GaSb/In0.625Ga0.375P on AlAs0.6875Sb0.3125(001) / ML-HSE06 + SOC (remark: this method failed a lab check) / electron barrier from the first layer into the second -0.4 eV
MgS–InxAl1−xAs (x = 0.4375) heterointerface, coherently strained to (001)-oriented InP / ML-HSE06 + SOC (remark: this method failed a lab check) / electron barrier from the first layer into the second -0.5 eV
GaP–AlxGa1−xAs (x = 0.5625) heterointerface, coherently strained to (001)-oriented Al0.1875Ga0.8125As0.125P0.875 / ML-HSE06 + SOC (remark: this method failed a lab check) / electron barrier from the first layer into the second -0.2 eV
Al0.125Ga0.875As0.5625Sb0.4375/In0.875Ga0.125As0.5625P0.4375 on InAs0.1875P0.8125(001) / ML-HSE06 + SOC (remark: this method failed a lab check) / electron barrier from the first layer into the second -0.4 eV
InxGa1−xN (x = 0.3125)–InxGa1−xN (x = 0.25) heterointerface, coherently strained to (0001)-oriented AlN / ML-HSE06 + SOC (remark: this method failed a lab check) / electron barrier from the first layer into the second 0.2 eV
GaAs1−xPx (x = 0.4375)–AlP heterointerface, coherently strained to (110)-oriented Ge / ML-HSE06 + SOC (remark: this method failed a lab check) / electron barrier from the first layer into the second -0.4 eV
Zn0.5Hg0.5S0.375Se0.625–ZnSe heterointerface, coherently strained to (001)-oriented ZnSe / ML-HSE06 + SOC (remark: this method failed a lab check) / electron barrier from the first layer into the second 1.1 eV
Sn–Si1−xGex (x = 0.03125) heterointerface, coherently strained to (001)-oriented GaAs / ML-HSE06 + SOC (remark: this method failed a lab check) / electron barrier from the first layer into the second -0.6 eV
AlxGa1−xP (x = 0.3125)–GaAs1−xPx (x = 0.6875) heterointerface, coherently strained to (110)-oriented Al0.9375Ga0.0625P / ML-HSE06 + SOC (remark: this method failed a lab check) / electron barrier from the first layer into the second 0.1 eV
InxAl1−xP (x = 0.625)–In0.1875Al0.8125As0.4375Sb0.5625 heterointerface, coherently strained to (001)-oriented In0.25Al0.75As / ML-HSE06 + SOC (remark: this method failed a lab check) / electron barrier from the first layer into the second 0.0 eV
GaP–InxAl1−xP (x = 0.5625) heterointerface, coherently strained to (001)-oriented GaAs / ML-HSE06 + SOC (remark: this method failed a lab check) / electron barrier from the first layer into the second 0.2 eV
In0.1875Al0.8125As0.6875P0.3125–ZnxMg1−xSe (x = 0.5625) heterointerface, coherently strained to (001)-oriented In0.625Al0.375As / ML-HSE06 + SOC (remark: this method failed a lab check) / electron barrier from the first layer into the second 0.0 eV
InxGa1−xP (x = 0.5)–In0.875Al0.125As0.25P0.75 heterointerface, coherently strained to (110)-oriented In0.5625Ga0.4375Sb / ML-HSE06 + SOC (remark: this method failed a lab check) / electron barrier from the first layer into the second 0.2 eV
In0.1875Ga0.8125As0.5625P0.4375–GaAs1−xPx (x = 0.5) heterointerface, coherently strained to (001)-oriented GaAs / ML-HSE06 + SOC (remark: this method failed a lab check) / electron barrier from the first layer into the second 0.2 eV
InxGa1−xAs (x = 0.5)–AlxGa1−xAs (x = 0.75) heterointerface, coherently strained to (110)-oriented In0.3125Ga0.6875As / ML-HSE06 + SOC (remark: this method failed a lab check) / electron barrier from the first layer into the second 0.7 eV
Si–Si1−xGex (x = 0.0625) heterointerface, coherently strained to (110)-oriented GaAs / ML-HSE06 + SOC (remark: this method failed a lab check) / electron barrier from the first layer into the second 0.0 eV
In0.4375Ga0.5625As0.4375Sb0.5625–In0.9375Ga0.0625As0.8125Sb0.1875 heterointerface, coherently strained to (001)-oriented In0.6875Ga0.3125As / ML-HSE06 + SOC (remark: this method failed a lab check) / electron barrier from the first layer into the second -0.4 eV
AlSb–AlAs1−xSbx (x = 0.4375) heterointerface, coherently strained to (110)-oriented GaSb / ML-HSE06 + SOC (remark: this method failed a lab check) / electron barrier from the first layer into the second -0.3 eV
In0.3125Al0.6875N/GaN on AlN(0001) / ML-HSE06 + SOC (remark: this method failed a lab check) / electron barrier from the first layer into the second 0.3 eV
InxGa1−xSb (x = 0.3125)–AlxGa1−xSb (x = 0.875) heterointerface, coherently strained to (001)-oriented AlP0.1875Sb0.8125 / ML-HSE06 + SOC (remark: this method failed a lab check) / electron barrier from the first layer into the second 0.4 eV
Al0.8125Ga0.1875As0.875Sb0.125–Al0.125Ga0.875As0.75P0.25 heterointerface, coherently strained to (110)-oriented Ge / ML-HSE06 + SOC (remark: this method failed a lab check) / electron barrier from the first layer into the second 0.1 eV
GaAs1−xSbx (x = 0.75)–Cd0.5Mg0.5S0.4375Se0.5625 heterointerface, coherently strained to (001)-oriented GaSb / ML-HSE06 + SOC (remark: this method failed a lab check) / electron barrier from the first layer into the second 0.1 eV
In0.25Al0.6875Ga0.0625As–GaAs heterointerface, coherently strained to (001)-oriented InP / ML-HSE06 + SOC (remark: this method failed a lab check) / electron barrier from the first layer into the second -0.5 eV
In0.3125Al0.1875Ga0.5Sb–InAs1−xPx (x = 0.3125) heterointerface, coherently strained to (001)-oriented In0.875Al0.125As / ML-HSE06 + SOC (remark: this method failed a lab check) / electron barrier from the first layer into the second -0.9 eV